About these data: all values are estimated by a machine-learned model of the named method and are neither calculated nor measured. Some random noise has been added.

[ML-r2SCAN] The best-site segregation energy for C on the Si sublattice at the Zr5Te4/Si(110) interface (remark: an idealized interface) is -1.7 eV.
For the Co_i defect at the junction of amorphous AlO1.29N0.14 and Si(001) (remark: an idealized interface; a learned potential made the glass), the interface segregation energy (lowest-energy interface site minus semiconductor bulk site) expected from ML-r2SCAN is -0.28 eV.
For Cu(001) in contact with rutile-type MgF2(110) across an interface containing a sheet density of 5.1e14 H atoms per cm² (remark: this method failed a lab check: a work of adhesion's change between two substrates), the relaxed separation energy per unit area expected from ML-r2SCAN+rVV10 is 0.63 J/m².
[ML-r2SCAN] The relaxed separation work for the Sb(0001)/CoSi2(110) (fluorite structure) boundary decorated with 2.5 atoms/nm² of F (remark: not checked against measurements) is 0.84 J/m².
In ML-HSE06, the defect-pair binding energy (all species neutral, positive for attraction) associated with Sb on the W sublattice and a single Zn atom replacing W in adjacent positions in the bulk 2H-WS2 lattice is 1.1 eV.
For the segregation energy per dopant atom for a single Hf interstitial at the interface of Si(110) with an overlayer of Sr5Ge3 (remark: an idealized interface), the ML-r2SCAN value is -2.00 eV.
Applied to Pd at an interstitial site in the first coordination shell of the S interstitial in SiGe, ordered as zinc blende (the real alloy is random), ML-HSE06 gives the binding energy (separated minus paired, all defects neutral) as 0.75 eV.
ML-r2SCAN predicts the dopant segregation energy for Bi on the Si sublattice at the HfIr3 (relaxed from COD 1522740)/Si(001) interface (remark: an idealized interface) to be -1.2 eV.
System: wurtzite BeO with one Ba atom in place of a host Be atom sitting right next to a single F atom replacing O; functional: ML-HSE06; binding energy (separated minus paired, all defects neutral): 1.20 eV.
We report the ML-r2SCAN interfacial work of separation (both surfaces relaxed, impurity retained by the one that binds it more strongly) for Pd(111) bonded to cubic perovskite-type KTaO3(110) with H at 0.36 monolayer coverage in between (remark: not checked against measurements) as 0.2 J/m2.
Entry for the nearest-neighbour configuration of substitutional W on the Ge site and Si occupying one Ge site in germanium: ML-HSE06 binding energy (cost of moving the two defects far apart, all species neutral) = about 0.1 eV.
This section concerns an interface between PdSi (MnP type) and SiGe(110) containing substitutional As (remark: an idealized interface), whose solute segregation energy (energy with the dopant at its preferred interface site less that with it in the semiconductor) in ML-r2SCAN is -0.9 eV.
Using ML-r2SCAN, we find that the segregation energy (dopant energy at the best interface site minus that inside the semiconductor) for an extra C atom between lattice sites at an interface site in the Tl (hcp)/Si(001) stack (remark: an idealized interface) is about -2.00 eV.
Result for one Ta atom in an interstitial position at the interface between LaSi2 and SiGe(001) (remark: an idealized interface), ML-r2SCAN level, best-site segregation energy: -1.9 eV.
With the ML-HSE06 functional, the binding energy (cost of moving the two defects far apart, all species neutral) for an interstitial Hf atom and Pd substituting for B in adjacent positions in the BAs (F-43m) lattice works out to about 1.81 eV.
Using ML-HSE06, we find that the neutral complex binding energy for the 1NN complex of the O monovacancy with Ta on the Y sublattice in Y2O3 (Ia-3) is 0.03 eV.
Question: For the complex formed when a single vanadium interstitial joins a vacancy with one P on neighbouring lattice sites in germanium (remark: all defects neutral), what is the binding energy of the added interstitial in ML-HSE06? Answer: about 3.8 eV.
Going by ML-r2SCAN, the interface segregation energy (referenced to the dopant inside the semiconductor, negative if the best interface site attracts it) for In on a host lattice site where VGe2 meets Si(110) (remark: an idealized interface) should be -1.5 eV.
